Machine-learning estimates, not calculations

* hexagonal BaAgSb (0001)/orthorhombic RuGa₂ (001): estimated r²SCAN+rVV10 ideal work of separation (W_sep) 0.97 J/m2
* hexagonal ZrNi₃ (0001)/tetragonal MnIr (110): estimated r²SCAN+rVV10 ideal work of separation (W_sep) 4.43 J/m2